A fitted model's guesses for materials that may not exist (not simulated directly):

According to ML-r2SCAN+rVV10, the Y (0001)–SrF2 (111) interface (remark: this method failed a lab check) has a reversible work per unit area to separate the interface into two free surfaces of 0.71 J/m^2.
At the ML-r2SCAN+rVV10 level, the Ir (111)–CoSi (110) interface (remark: this method failed a lab check) shows a reversible work per unit area to separate the interface into two free surfaces of 4.12 J/m^2.
According to ML-r2SCAN+rVV10, the In (101)–Al-terminated Ti2AlC (0001) interface (remark: this method failed a lab check) has a reversible work per unit area to separate the interface into two free surfaces of 1.49 J/m^2.
At the ML-r2SCAN+rVV10 level, the Cu (001)–β-gallia-structured Ga2O3 (100) interface (remark: this method failed a lab check) shows a reversible work per unit area to separate the interface into two free surfaces of 0.88 J/m^2.
At the ML-r2SCAN+rVV10 level, CoAl(110) on Re-ended ReB2(0001) (rhenium diboride structure) (remark: this method failed a lab check) shows a reversible work per unit area to separate the interface into two free surfaces of 4.78 J/m^2.
At the ML-r2SCAN+rVV10 level, Na(110) on Li2O(110) (antifluorite structure) (remark: this method failed a lab check) shows a reversible work per unit area to separate the interface into two free surfaces of 0.47 J/m^2.
At the ML-r2SCAN+rVV10 level, the Ni (111)–CoSi (001) interface (remark: this method failed a lab check) shows a reversible work per unit area to separate the interface into two free surfaces of 4.07 J/m^2.
According to ML-r2SCAN+rVV10, the Cu (111)–Si-terminated RuSi (111) interface (remark: this method failed a lab check) has a reversible work per unit area to separate the interface into two free surfaces of 2.96 J/m^2.